Machine-learning estimates, not calculations

Ta₅Si₃(101)/CuAl₂(110) was studied in surrogate r2SCAN+rVV10, where its work of separation equals 3.5 J/m².
Within surrogate r2SCAN+rVV10, SrPd₅(11-21)/WP₂(010) is found to have a work of separation of 2.7 J/m².
In₂Si₂O₇(010)/InGaO₃(10-12) was studied in surrogate r2SCAN+rVV10, where its work of separation equals 1.6 J/m².
WSe₂(0001)/NdS₂(100) was studied in surrogate r2SCAN+rVV10, where its work of separation equals 0.4 J/m².
Ni₃N(0001)/TeO₂(100) was studied in surrogate r2SCAN+rVV10 (remark: this method failed a lab check: work of separation), where its work of separation equals 1.4 J/m².
Pm-3m Ti3AlN(100) on I-43m Li3NbO4(100) was studied in surrogate r2SCAN+rVV10 (remark: this method failed a lab check: work of separation), where its work of separation equals 2.5 J/m².
CuPN₂(110)/CuSbS₂(001) was studied in surrogate r2SCAN+rVV10, where its work of separation equals 1 J/m².
Pm-3m LaPb3(110) on I4/mmm Pt2Si(100) was studied in surrogate r2SCAN+rVV10, where its work of separation equals 2.2 J/m².
Within surrogate r2SCAN+rVV10, I4/mcm CuAl2(101) on I-42m Cu2CdGeTe4(103) (remark: this method failed a lab check: work of separation) is found to have a work of separation of 1.4 J/m².
Within surrogate r2SCAN+rVV10, ZrAl₃(101)/TiTc(100) is found to have a work of separation of 4.7 J/m².
TiIr₃(110)/rhombohedral LaAlO₃(11-20) was studied in surrogate r2SCAN+rVV10 (remark: this method failed a lab check: work of separation), where its work of separation equals 2.2 J/m².